Q: What does ML-r2SCAN meta-GGA give for Eu4Al2N (I41/amd)?
A: The bulk modulus is 44.3 GPa.

Q: What does ML-r2SCAN meta-GGA give for Be2InSi2Ni4 (P4/m, #83)?
A: The bulk modulus is 159 GPa.

Q: What does ML-r2SCAN meta-GGA give for Zn3Rh4PdAgIn3 (I-4m2)?
A: The bulk modulus is 159 GPa.

Q: What does ML-r2SCAN meta-GGA give for AuInTe2 (Pccm)?
A: The bulk modulus is 13.4 GPa.

Q: What does ML-r2SCAN meta-GGA give for Sc4Mg3Al (P4/mmm)?
A: The bulk modulus is 56 GPa.

Task: estimate the ML-r2SCAN+rVV10 result for HfTi2Te6 (P-31m, #162).
Answer: bulk modulus 29.1 GPa

Q: What does ML-r2SCAN meta-GGA give for Na5Ga2 (C2/c, #15)?
A: The bulk modulus is 16.1 GPa.

Task: estimate the ML-r2SCAN+rVV10 result for lorándite TlAsS2.
Answer: bulk modulus 22.1 GPa

Task: estimate the ML-r2SCAN meta-GGA result for LiAlW2Ge3N8 (Pm, #6).
Answer: bulk modulus 118 GPa

Q: What does ML-DFT (PBEsol) give for Ti2TlCu2C2 (P-6m2, #187)?
A: The bulk modulus is 151 GPa.

Q: What does ML-r2SCAN meta-GGA give for HfSc3Zn3In3Pt (P-62m, #189)?
A: The bulk modulus is 96 GPa.

Q: What does ML-r2SCAN meta-GGA give for CuAgB2Se4 (I-4, #82)?
A: The bulk modulus is 88 GPa.